cubic AlAs(110)/rock-salt HoN(100)
functional: ML-r²SCAN+rVV10
remark: this method failed a lab check
work per unit area to separate the interface into two free surfaces: 0.83 J m-2

P21/c Ca3WO6(001) on Fm-3m ThN(100)
functional: ML-r²SCAN+rVV10
remark: this method failed a lab check
work per unit area to separate the interface into two free surfaces: 2.12 J m-2

Pn-3m Cu2O(111) on Fm-3m NaBr(100)
functional: ML-r²SCAN+rVV10
remark: this method failed a lab check
work per unit area to separate the interface into two free surfaces: 0.68 J m-2

tetragonal HfH₂(101)/cubic PbTe(100)
functional: ML-r²SCAN+rVV10
remark: this method failed a lab check
work per unit area to separate the interface into two free surfaces: 1.01 J m-2

cubic NbC(100)/orthorhombic Cd₂GeAs₄(001)
functional: ML-r²SCAN+rVV10
remark: this method failed a lab check
work per unit area to separate the interface into two free surfaces: 0.81 J m-2

tetragonal Pb₂ZrTiO₆(110) [perovskite (100)]/hexagonal AlN(101̄0), coincidence cell 2
functional: ML-r²SCAN+rVV10
remark: this method failed a lab check
work per unit area to separate the interface into two free surfaces: 2.46 J m-2

hexagonal Be(0001)/rhombohedral NaErS₂(101̄1), coincidence cell 3
functional: ML-r²SCAN+rVV10
remark: this method failed a lab check
work per unit area to separate the interface into two free surfaces: 0.57 J m-2

tetragonal RbN₃(001)/defect chalcopyrite ZnAl₂Se₄(001)
functional: ML-r²SCAN+rVV10
remark: this method failed a lab check
work per unit area to separate the interface into two free surfaces: 0.62 J m-2

tetragonal Cu₂CdGeSe₄(001)/orthorhombic BaPdS₂(110)
functional: ML-r²SCAN+rVV10
remark: this method failed a lab check
work per unit area to separate the interface into two free surfaces: 0.54 J m-2

rhombohedral Sb₂TeSe₂(0001)/M'-GdTaO₄(010)
functional: ML-r²SCAN+rVV10
remark: this method failed a lab check
work per unit area to separate the interface into two free surfaces: 0.31 J m-2

P-3m1 SrMg2As2(0001) on Ia-3 La2O3(110)
functional: ML-r²SCAN+rVV10
remark: this method failed a lab check
work per unit area to separate the interface into two free surfaces: 1.24 J m-2

Fm-3m Pd(100) on Pnma NiSi(111)
functional: ML-r²SCAN+rVV10
remark: this method failed a lab check
work per unit area to separate the interface into two free surfaces: 4.44 J m-2

cubic Mo₃Ga(100)/tetragonal AlGaAs₂(001) [zincblende (100)]
functional: ML-r²SCAN+rVV10
remark: this method failed a lab check
work per unit area to separate the interface into two free surfaces: 2.53 J m-2

Pnma TiSi(110) on R-3m NaHoS2(10-14)
functional: ML-r²SCAN+rVV10
remark: this method failed a lab check
work per unit area to separate the interface into two free surfaces: 0.90 J m-2

bcc W(110)/rhombohedral Ba₂BiSbO₆(101̄4), coincidence cell 2
functional: ML-r²SCAN+rVV10
remark: this method failed a lab check
work per unit area to separate the interface into two free surfaces: 2.65 J m-2

hexagonal LaCu₂(0001)/tetragonal Th₂N₂Te(103)
functional: ML-r²SCAN+rVV10
remark: this method failed a lab check
work per unit area to separate the interface into two free surfaces: 1.46 J m-2